Machine-learning estimates, not calculations

| Formula | Symmetry | Case | Theory | Remark | Result |
|---|---|---|---|---|---|
| rhombohedral LaAlO3 | R-3c | (Hf_Al + Cr_i) complex | ML-estimated HSE06 | shallow levels aren't counted | ε(2+/3+) − Ev 2.48 eV |
| ferroelectric orthorhombic HfO2 | - | (Cu_i + Li_i) complex | surrogate HSE06 | - | binding energy (positive = bound) for EF at the CBM 0.44 eV |
| wurtzite GaN | - | (Hf_Ga + P_Ga) complex | ML-estimated HSE06 | - | binding energy (positive = bound) for EF at midgap -0.76 eV |
| antiferrodistortive SrTiO3 | - | (S_O + V_Sr) complex | surrogate HSE06 | - | binding energy (positive = bound) for S_O⁶⁺ + V_Sr⁰ -> (S_O–V_Sr)⁶⁺ 2.6 eV |
| zinc-blende GaAs | F-43m | (N_As + Ta_Ga) complex | ML-predicted HSE06 | - | binding energy (positive = bound) for N_As⁰ + Ta_Ga²⁺ -> (N_As–Ta_Ga)²⁺ -0.07 eV |
| wurtzite AlN | - | (Ca_Al + Sn_Al) complex | estimated HSE06 | - | binding energy (positive = bound) for Ca_Al⁻ + Sn_Al⁻ -> (Ca_Al–Sn_Al)²⁻ -0.23 eV |
| C | Fd-3m | Cd on C's site next to interstitial Cl | estimated HSE06 | - | binding energy (positive = bound) for neutral pair from neutral constituents 4.41 eV |
| cubic ZnTe | F-43m | (Mg_Zn + V_Zn) complex | surrogate HSE06 | shallow levels aren't counted | ε(2-/-) − Ev 0.53 eV |
| diamond-cubic Si | - | interstitial platinum diffusion, 1+ charge state | ML-r2SCAN | - | migration barrier 0.35 eV |
| α-Al2O3 | - | (Nb_Al + C_i) complex | ML-HSE06 | - | binding energy (positive = bound) for Nb_Al⁰ + C_i⁰ -> (Nb_Al–C_i)⁰ 2.44 eV |
| diamond-cubic Ge | Fd-3m | (N_Ge + Ni_i) complex | estimated HSE06 | shallow levels aren't counted | Ec − ε(-/+) 0.6 eV |
| 4H-SiC | - | (Ni_i + O_i) complex | ML-predicted HSE06 | - | binding energy (positive = bound) for neutral pair from neutral constituents 1.17 eV |